Crystal	Space group	System	Method	Remark	Result
BaSb	P21/c	-	ML-r2SCAN meta-GGA	-	mean lattice thermal conductivity with one isotope of each element at 300 K by the Boltzmann equation in r2SCAN 1.35 W/(m K)
BaCu9Mg2	R-3m	-	ML-r2SCAN meta-GGA	-	bulk modulus 89 GPa
CaMoO6Pt	P312	-	ML-r2SCAN+rVV10	-	shear modulus 45.4 GPa
LaNO4(010) slab	Amm2	from the bulk band edges	ML-r2SCAN meta-GGA	-	ionization energy 7.17 eV
WS2(0001) [P63/mmc] covered by SrS2(112) [I4/mcm]	-	-	ML-r2SCAN+rVV10 with HSE06 band edges	-	valence offset (film less substrate) 0.89 eV
B6O11SSnTi	P-4	-	ML-HSEsol	-	estimated band gap 2.78 eV
ZnMgSe (Zn fraction 0.75)/Si grown on InP(001)	-	-	ML-HSE06+SOC	this method failed a lab check	hole barrier from the first layer into the second -1.05 eV
Ge2O6Ta(110) slab	C2/c	-	ML-r2SCAN meta-GGA	-	ionization energy 6.46 eV
a-SiO2/a-HfO2 interface with Al–Yb oxide interlayer (cation ratio 75:25)	-	-	ML-r2SCAN meta-GGA	a learned potential made the glass; this method failed a lab check; the HfO2 is largely crystalline	threshold shift 0.044 V
N3RbZr2	R-3m	vacancy on the N sublattice (V_N)	ML-HSE06 hybrid DFT	further charges may be stable	transition level above valence band (+1/0) 2.24 eV
In4Y5Zn	P4/mmm	-	ML-r2SCAN meta-GGA	-	phonon-limited resistivity at 300 K 38.4 μΩ cm
InGaP (In fraction 0.875)/HgMgSe (Hg fraction 0.0625) grown on GaAs(110)	-	-	ML-HSE06+SOC	this method failed a lab check	hole barrier from the first layer into the second 1.14 eV
AcAlN2	Pmmn	interstitial Ac (Ac_i), in the growth environment that most promotes this defect	ML-r2SCAN with HSE06 band edges	further charges may be stable	formation energy with Fermi level in mid gap 5.58 eV
amorphous Si35Ta34La31 oxide	-	-	ML-r2SCAN meta-GGA	a learned potential made the glass	formation energy -3.21 eV/atom
AuGe2Sc2	P4/mbm	-	ML-r2SCAN meta-GGA	-	plasma frequency 3.41 eV
C6TeTi7(0001) slab	P63/mmc	-	ML-r2SCAN+rVV10	-	work function 4.78 eV